# Neural-network predictions for possibly hypothetical materials (not simulated directly)

Task: estimate the ML-r²SCAN result for Ca3La2MoO7 (Cm, monoclinic) (remark: without LO-TO splitting).
Answer: highest optical phonon frequency at Γ 570 1/cm

Q: What does ML-r²SCAN give for La5CuIn4 (P4/mmm)?
A: The plasma frequency is 3.03 eV.